Crystal  Space group  Functional  C_abs/V of a small sphere in water (400–700 nm) [μm²/μm³]
Al7Ga12Zn  R-3, no. 148  ML-DFT-r2SCAN  3.43